Estimated by a model fitted to DFT

tetragonal Fe2B(101) on top of tetragonal BaNb4O6(100) by estimated r²SCAN+rVV10 -> work of separation 3.41 J/m2
hexagonal NbN(10-11) on top of B27-TiB(101) by estimated r²SCAN+rVV10 -> work of separation 5.71 J/m2